Estimated by a model fitted to DFT

ML-predicted r²SCAN+rVV10 gives CaF<sub>2</sub>(110) with an YSi(010) overlayer (remark: this method failed a lab check: work of separation) a work of separation of 1.1 J m⁻².
ML-predicted r²SCAN+rVV10 predicts that Fm-3m Pb(111) on C2/m BaBiO3(111) (remark: this method failed a lab check: work of separation) has a work of separation of 1.2 J m⁻².
ML-predicted r²SCAN+rVV10 predicts that F-43m ZnSe(110) on P-4m2 InGaP2(100) [zincblende (110)] has a work of separation of 1.4 J m⁻².
ML-predicted r²SCAN+rVV10 predicts that Cr(100) with a VNi<sub>3</sub>(001) overlayer has a work of separation of 4.4 J m⁻².
ML-predicted r²SCAN+rVV10 gives Ti(10-11) with a Pd<sub>3</sub>Te<sub>2</sub>(021) overlayer a work of separation of 3.7 J m⁻².
ML-predicted r²SCAN+rVV10 predicts that Pm-3m LaCd(100) on Pnnm In4Se3(010) (remark: this method failed a lab check: work of separation) has a work of separation of 1.7 J m⁻².
ML-predicted r²SCAN+rVV10 gives NiSb(10-11) with a HoTe(100) overlayer a work of separation of 1.8 J m⁻².
ML-predicted r²SCAN+rVV10 predicts that Ca<sub>4</sub>P<sub>2</sub>O(001) with a PdCoO<sub>2</sub>(01-15) overlayer (remark: this method failed a lab check: work of separation) has a work of separation of 2.3 J m⁻².
ML-predicted r²SCAN+rVV10 gives Pnma AlO2H(100) on F-43m SiGe(110) a work of separation of 0.3 J m⁻².
ML-predicted r²SCAN+rVV10 gives TiAl(001) with an YbPd(111) overlayer a work of separation of 3.3 J m⁻².
ML-predicted r²SCAN+rVV10 gives MgI<sub>2</sub>(0001) with a cubic BN(110) overlayer a work of separation of 0.3 J m⁻².
ML-predicted r²SCAN+rVV10 predicts that VFeSb(110) with a hexagonal Co(10-10) overlayer (remark: this method failed a lab check: work of separation) has a work of separation of 3.4 J m⁻².
ML-predicted r²SCAN+rVV10 predicts that MgH<sub>2</sub>(100) with a TmIn<sub>3</sub>(100) overlayer (remark: this method failed a lab check: work of separation) has a work of separation of 1.1 J m⁻².
ML-predicted r²SCAN+rVV10 gives W<sub>2</sub>B(211) with a ScSi(010) overlayer a work of separation of 3.3 J m⁻².
ML-predicted r²SCAN+rVV10 predicts that P(010) with an Al<sub>4</sub>CO<sub>4</sub>(110) overlayer has a work of separation of 0.2 J m⁻².
ML-predicted r²SCAN+rVV10 gives P63/mcm Nb5N6(0001) on P-6m2 InSe(0001) (remark: this method failed a lab check: work of separation) a work of separation of 1.3 J m⁻².